Learned estimates of DFT results for real and hypothetical materials (not simulated directly).

ML-r2SCAN run on Ca2InO3Cl [P4/nmm] finished: optical birefringence = 0.035